Calculated results with some random noise added

A single C atom replacing O adjacent to N substituting for O in polar orthorhombic HfO2 was studied in approximate HSE06, where its 0/-1 thermodynamic level (from VBM) equals 3.49 eV.